Q: What does ML-r²SCAN give for As$_4$Ga$_4$MgS$_5$Zn$_4$ (space group Cm)?
A: The predicted V(dE_g/dV) is -5.44 eV.

Q: What does ML-r2SCAN+U give for Ag$_6$Fe$_3$Ge$_2$NbO$_{18}$ (space group C2)?
A: The predicted V(dE_g/dV) is -0.33 eV.

Q: What does ML-r2SCAN+rVV10 give for Br$_{12}$OsTe$_2$ (space group C2/m)?
A: The predicted V(dE_g/dV) is 0.57 eV.

Task: estimate the ML-r2SCAN+rVV10 result for C$_5$H$_7$INO$_4$PLi (space group P2$_1$/c).
Answer: predicted V(dE_g/dV) 0.37 eV

Task: estimate the ML-r²SCAN result for BaSrPt2O6 (space group P21/c).
Answer: predicted V(dE_g/dV) -1.02 eV

Q: What does ML-r2SCAN+rVV10 give for Cl$_5$K$_2$MgRb (space group Immm)?
A: The predicted V(dE_g/dV) is -3.09 eV.

Task: estimate the ML-r2SCAN+U result for FeO$_4$P$_2$ (space group P4$_2$/n).
Answer: predicted V(dE_g/dV) 1.73 eV

Task: estimate the ML-r2SCAN+rVV10 result for C$_{12}$H$_{12}$CaN$_2$O$_8$ (space group P2$_1$/c).
Answer: predicted V(dE_g/dV) 1.34 eV

Task: estimate the ML-r²SCAN result for BeS (space group F$\bar{4}$3m).
Answer: predicted V(dE_g/dV) 2.11 eV

Task: estimate the ML-r²SCAN result for AgMgS$_3$Sc (space group P2$_1$/m).
Answer: predicted V(dE_g/dV) 2.33 eV

Task: estimate the ML-r2SCAN+rVV10 result for Li$_3$Se$_2$TaTe$_2$ (space group I$\bar{4}$c2).
Answer: predicted V(dE_g/dV) 1.30 eV

Task: estimate the ML-r²SCAN result for SrRuF6 (space group P-1).
Answer: predicted V(dE_g/dV) 0.40 eV

Task: estimate the ML-r²SCAN result for P$_2$Pr$_4$Se$_3$ (space group C2/c) (remark: 4f levels left out).
Answer: predicted V(dE_g/dV) 2.14 eV

Q: What does ML-r2SCAN+rVV10 give for C$_{13}$H$_{14}$ClNO$_7$S (space group P$\bar{1}$)?
A: The predicted V(dE_g/dV) is 1.10 eV.